TlEuAsS3 [Fddd, no. 70]; ML-r2SCAN+rVV10; electron band mass 0.61 m0
Pb6InAu [P-6m2, no. 187]; ML-r²SCAN; B_0 46.6 GPa
Ca4Hf3Sb4(110) [Ama2, no. 40]; ML-RPBE; DFT (RPBE) adsorption energy for H* -0.94 eV
Mg2Si2As3P [C2]; ML-r²SCAN; B_0 69 GPa
Ti (titanium) [P6_3/mmc, no. 194], dilute limit of Fe doping; ML-r²SCAN; heat of solution ΔH_sol from the pure element 0.63 eV
P-3m1 Sc2C(10-10) on F-43m GaAs(110); ML-r2SCAN+rVV10 with HSE06 band edges (remark: this method failed a lab check); Φ_Bn 0.54 eV
LaAl0.5Sc0.5O3/NaTa0.5Sb0.5O3 on SrTiO3(001); an ML model of a dielectric-dependent hybrid with spin–orbit coupling (remark: this method failed a lab check); E_c(second layer) - E_c(first layer) -1.59 eV
amorphous Fe83W11Zr6; ML-r²SCAN (remark: a learned potential made the glass); dens. 9.21 g cm⁻³